Estimated by a model fitted to DFT

P63/mmc Tl(10-11) on Ccce AuSn4(010); estimated r²SCAN+rVV10; work of interfacial separation 0.8 J/m^2
HoHg(111) (Pm-3m) deposited on TiIr3(111) (Pm-3m); estimated r²SCAN+rVV10; work of interfacial separation 3.6 J/m^2
Cu(111) (Fm-3m) deposited on CuAlS2(101) (I-42d); estimated r²SCAN+rVV10 (remark: this method failed a lab check: work of separation); work of interfacial separation 1.2 J/m^2
W(110) (Im-3m) deposited on Ti(10-10) (P6_3/mmc); estimated r²SCAN+rVV10; work of interfacial separation 5.8 J/m^2
NbB(001) (Cmcm) deposited on Cd(10-10) (P6_3/mmc); estimated r²SCAN+rVV10; work of interfacial separation 2.3 J/m^2
Ti3Al(0001) (P6_3/mmc) deposited on NaCl(110) (Fm-3m); estimated r²SCAN+rVV10 (remark: this method failed a lab check: work of separation); work of interfacial separation 0.8 J/m^2
PdSi(011) (Pnma) deposited on LiCoO2(10-14) (R-3m); estimated r²SCAN+rVV10 (remark: this method failed a lab check: work of separation); work of interfacial separation 2 J/m^2
Mn2Au(103) (I4/mmm) deposited on MoP2(010) (Cmc2_1); estimated r²SCAN+rVV10; work of interfacial separation 2.2 J/m^2
Pm-3m YbHg(100) on F-43m BeTe(100); estimated r²SCAN+rVV10 (remark: this method failed a lab check: work of separation); work of interfacial separation 1.8 J/m^2
Pb(001) on a quartz-type SiO2(0001) substrate; estimated r²SCAN+rVV10 (remark: this method failed a lab check: a work of adhesion's change between two substrates); work of separation (WoS) 0.3 J/m^2
F-43m BeS(110) on Pnma GeS(001); estimated r²SCAN+rVV10; work of interfacial separation 0.3 J/m^2
Fm-3m Ar(100) on R-3m Cs2O(0001); estimated r²SCAN+rVV10; work of interfacial separation 0.1 J/m^2
Fd-3m YRh2(110) on R-3c GaF3(01-12); estimated r²SCAN+rVV10 (remark: this method failed a lab check: work of separation); work of interfacial separation 1.9 J/m^2
AgInSe2(110) (I-42d) deposited on Li3NbO4(110) (I-43m); estimated r²SCAN+rVV10; work of interfacial separation 0.6 J/m^2
YMg(110) (Pm-3m) deposited on YPt2(111) (Fd-3m); estimated r²SCAN+rVV10; work of interfacial separation 3.4 J/m^2
In(110) (I4/mmm) deposited on MgF2(101) (P4_2/mnm); estimated r²SCAN+rVV10 (remark: this method failed a lab check: work of separation); work of interfacial separation 0.3 J/m^2
Cu2GeTe3(010) (Imm2) deposited on ScRh3(100) (Pm-3m); estimated r²SCAN+rVV10; work of interfacial separation 2.5 J/m^2
TaN(10-10) (P-6m2) deposited on CuGaTe2(110) (I-42d); estimated r²SCAN+rVV10 (remark: this method failed a lab check: work of separation); work of interfacial separation 0.5 J/m^2
SrPd2(110) (Fd-3m) deposited on TbZn(110) (Pm-3m); estimated r²SCAN+rVV10; work of interfacial separation 2.7 J/m^2
V3B4(001) (Immm) deposited on InBi(001) (P4/nmm); estimated r²SCAN+rVV10; work of interfacial separation 2.4 J/m^2
Nb(110) (Im-3m) deposited on YAlO3(100) (Pnma); estimated r²SCAN+rVV10 (remark: this method failed a lab check: work of separation); work of interfacial separation 2 J/m^2
TiSe2(0001) (P-3m1) deposited on Ba3P2O8(0001) (R-3m); estimated r²SCAN+rVV10 (remark: this method failed a lab check: work of separation); work of interfacial separation 0.3 J/m^2
Ru(0001) (P6_3/mmc) deposited on RhSi(111) (P2_13); estimated r²SCAN+rVV10; work of interfacial separation 4 J/m^2